Estimates, from a fitted model

Columns: ML-estimated highest phonon frequency [cm-1]; ML-estimated atomic volume [Å³]; ML-estimated incompressibility [GPa]; ML-estimated room-temperature thermal conductivity [W/(m K)]; ML-estimated energy of formation [eV per atom]
NiPb$_{0.75}$Cu$_{0.25}$O$_{3}$ is 610, 10.95, 157, 3.0, -1.06
As$_{2}$Se$_{3}$O$_{12}$ is 940, 13.74, 38.3, 4.1, -1.03
FeH6BrO4 is 3100, 10.84, 28.1, 3.0, -1.10
PdTa$_{3}$Se$_{6}$ is 270, 20.5, 74, 2.1, -0.85
NbCeO$_{3}$ is 620, 13.11, 175, 4.6, -3.28
K$_{0.98}$Ca$_{0.02}$FeMn$_{0.03}$Zn$_{0.01}$S$_{1.97}$ is 410, 24.8, 28.6, 3.2, -1.00
Ho$_{2}$BeO$_{4}$ (Pnma, No. 62) is 930, 12.76, 146, 4.3, -3.66
Gd$_{4}$Tl$_{2}$S$_{9}$ is 350, 24.4, 52, 1.1, -1.68
CsAgMoO$_{4}$ is 910, 19.78, 29.3, 0.78, -1.74
Ta$_{2}$Ni$_{2}$O$_{7}$ is 850, 10.80, 194, 4.0, -2.42
Ba$_{2}$NaFe$_{3}$P$_{4}$ClO$_{14}$ is 1200, 13.69, 75, 2.2, -2.55
Rb2Mn3YbO8 is 710, 13.83, 81, 2.2, -2.31
GdSO$_{4}$ (I4$_{1}$/amd, No. 141) is 1100, 12.89, 93, 4.8, -2.74
Y$_{2}$SeTe is 220, 25.8, 77, 11, -1.86
Ce3FeO is 300, 22.4, 63, 2.5, -1.26
Ca$_{7}$Ti$_{4}$Sn$_{5}$ (I4/mmm, No. 139) is 260, 26.6, 53, 2.2, -0.57